Learned estimates of DFT results for possibly hypothetical materials (not first-principles results).

When intermetallic Ba4Al3Au [P4/mmm] is calculated with ML-DFT (r2SCAN), the ρλ figure of merit along the worst transport axis is 45.7 ×10⁻¹⁶ Ω m².

When intermetallic Ca2Ba3Pd4 [Cmce] is calculated with ML-DFT (r2SCAN), the ρλ figure of merit along the worst transport axis is 57 ×10⁻¹⁶ Ω m².